Estimates, from a fitted model

# ML-estimated melting point [K]; ML-estimated heat of formation [eV/atom]; ML-estimated thermal conductivity [W/(m K)]; ML-estimated atomic volume [Å³]; ML-estimated hardness [gigapascals]
Ca5I6O2: 1128 -2.3 1.21 31.5 1.3
Ca2Au3: 1242 -0.70 40.3 22.6 2.3
tetragonal S26Ir8In9 (P4/mbm): 1381 -0.61 4.07 19.12 4.5
ZnRu: 1641 -0.07 51 13.71 2.4
Na8PbO6: 1230 -1.5 3.50 13.68 2.1
Lu26Rh8In9 (P4/mbm): 1424 -0.68 8.6 23.9 4.3
La3Tl5: 1395 -0.52 9.3 29.0 1.4
Rb1.2Cs0.8TeBr6: 930 -1.2 0.400 35.7 0.68
cubic TaIn3 (Pm-3m): 1386 0.03 10.3 21.0 1.6
Ca2.2La0.1549Pr0.0047F0.8: 1182 -1.6 13.5 30.0 1.3
PtSn12: 621 -0.17 19.3 26.1 1.5
CuAl2Se3I: 1249 -0.9 1.49 25.7 2.3
monoclinic Sb2.7As0.3S2 (C2/m): 828 -0.21 0.93 25.4 1.2
hexagonal Ag5Ca (P6/mmm): 1169 -0.16 107 20.2 1.7
Sr9La3Ga3Pt4: 1084 -0.66 1.75 33.6 2.0
ReCdMoO6 (P-421m): 1282 -1.7 2.78 12.73 6.1